Estimated by a model fitted to DFT

wurtzite ZnO [P63mc], Ta on Zn's site next to interstitial Be
functional: ML-HSE06
remark: shallow levels aren't counted
(+2/+1) level measured from the valence band maximum: 2.22 eV

monoclinic HfO2, P_Hf substitutional defect immediately neighbouring Al substituting for Hf
functional: ML-estimated HSE06
binding energy of the pair in charge state +1: 0.7 eV

2H-MoS2, single O atom replacing S and substitutional Al on the Mo site side by side
functional: ML-HSE06
pair binding energy (Al_Mo(-3) + O_S(0) → Al_Mo–O_S(-3)): 0.26 eV

zinc-blende InP [F-43m], nearest-neighbor pair of a Hf atom occupying an In site and Fe substituting for In
functional: estimated HSE06
binding energy (positive if they attract) (Fermi level at mid-gap): 0.33 eV